# Neural-network predictions for real and hypothetical materials

We ran ML-r2SCAN on the (02-21) surface of CdBi2PbO6 (space group R3) and found that its ionization energy is 5.51 eV. We ran ML-r2SCAN+rVV10 on the (100) surface of BiNbO4 (space group P21/c) and found that its ionization energy is 6.05 eV. We ran ML-r2SCAN+U+rVV10 on the (100) surface of ScBF5 (space group P-1) and found that its ionization energy is 6.04 eV. When the (10-11) surface of Al3CuLa4O12 (space group R3m) is calculated with ML-r2SCAN, the ionization energy is 5.67 eV. When the (110) surface of Al6Sb4Te3 (space group Cc) is calculated with ML-r2SCAN+rVV10, the ionization energy is 5.24 eV. We ran ML-r2SCAN on the (21-31) surface of ZrCeLi16O12 (space group R-3) and found that its ionization energy is 4.15 eV. When the (001) surface of NbOF3 (space group P2_1/c) is calculated with ML-r2SCAN+rVV10, the ionization energy is 10.18 eV. When the (11-20) surface of Zn2AlPS2 (space group P3m1) is calculated with ML-r2SCAN, the ionization energy is 6.03 eV. When the (001) surface of Ta2NdO5N (space group P2_1) is calculated with ML-r2SCAN (remark: 4f levels left out), the ionization energy is 6.12 eV. When the (0001) surface of YTlS2 (space group P-3m1) is calculated with ML-r2SCAN+rVV10, the ionization energy is 4.53 eV. When the (0001) surface of Ca6N3ICl2 (space group P-3m1) is calculated with ML-r2SCAN, the ionization energy is 5.56 eV. When the (111) surface of Np2Ce2N7 (space group Fd-3m) is calculated with ML-r2SCAN, the ionization energy is 4.54 eV. When the (100) surface of PaYN2Se (space group I4mm) is calculated with ML-r2SCAN, the ionization energy is 4.48 eV. When the (110) surface of SiO2 (space group Pmn2_1) is calculated with ML-r2SCAN, the ionization energy is 8.25 eV. When the (10-10) surface of GeSiAs2 (space group P6_3mc) is calculated with ML-r2SCAN+rVV10, the ionization energy is 5.09 eV. When the (101) surface of SrLi2GeSe4 (space group I-42m) is calculated with ML-r2SCAN+rVV10, the ionization energy is 4.77 eV. When the (001) surface of Al2S3 (space group I4_1/amd) is calculated with ML-r2SCAN+rVV10, the ionization energy is 6.13 eV. We ran ML-r2SCAN+rVV10 on the (131) surface of Na2Ga2S3 (space group C2/m) and found that its ionization energy is 4.94 eV. When the (001) surface of WLu2O6 (space group C2/c) is calculated with ML-r2SCAN, the ionization energy is 6.58 eV. When the (001) surface of SnSiSe3 (space group Pnma) is calculated with ML-r2SCAN, the ionization energy is 5.38 eV. When the (112) surface of Bi2CdSe2F4 (space group I4/mmm) is calculated with ML-r2SCAN, the ionization energy is 5.72 eV. We ran ML-r2SCAN on the (101) surface of LaSrBO4 (space group P2_12_12_1) and found that its ionization energy is 5.02 eV. When the (001) surface of Sr3As2O6 (space group P-1) is calculated with ML-r2SCAN, the ionization energy is 4.84 eV. When the (211) surface of SnAlLiSiN4 (space group I-4) is calculated with ML-r2SCAN, the ionization energy is 4.84 eV.